compound	theory	remark	effective work function [eV]
Ta₃Sc on HfO₂, with 2 interfacial O atoms per nm²	ML-r²SCAN	a learned potential made the glass; this method failed a lab check	3.58
crystalline Mo₃Mg on HfO₂, with 2 interfacial O atoms per nm²	ML-r²SCAN	a learned potential made the glass; this method failed a lab check	3.91
RuSb on HfSiO₄	ML-r²SCAN	a learned potential made the glass; this method failed a lab check	4.80
crystalline SiIr on Al₂O₃	ML-r²SCAN	a learned potential made the glass; this method failed a lab check	4.49
crystalline Mo₃ZrN₄ on HfSiO₄	ML-r²SCAN	a learned potential made the glass; this method failed a lab check	3.93
ZnNb on Al₂O₃	ML-r²SCAN	a learned potential made the glass; this method failed a lab check	3.90
largely disordered AgPb on ZrO₂, with 4.5 interfacial O atoms per nm²	ML-r²SCAN	a learned potential made the glass; this method failed a lab check	4.76
IrRe on Al₂O₃, with 4.5 interfacial O atoms per nm²	ML-r²SCAN	a learned potential made the glass; this method failed a lab check	5.39
OsTa on HfSiO₄	ML-r²SCAN	a learned potential made the glass; this method failed a lab check	4.26
NiTc on ZrO₂	ML-r²SCAN	a learned potential made the glass; this method failed a lab check	4.33
Bi3Sb on amorphous HfO2	ML-r²SCAN	a learned potential made the glass; this method failed a lab check	4.40
Ru₃Al on HfSiO₄	ML-r²SCAN	a learned potential made the glass; this method failed a lab check	4.48
Ti3Be on amorphous Al2O3	ML-r²SCAN	a learned potential made the glass; this method failed a lab check	3.73
W₃Hf on HfO₂, with 2 interfacial O atoms per nm²	ML-r²SCAN	a learned potential made the glass; this method failed a lab check	3.83
largely disordered LuTi on ZrO₂, with 7 interfacial O atoms per nm²	ML-r²SCAN	a learned potential made the glass; this method failed a lab check	3.44
crystalline Tc on ZrO₂	ML-r²SCAN	a learned potential made the glass; this method failed a lab check	4.24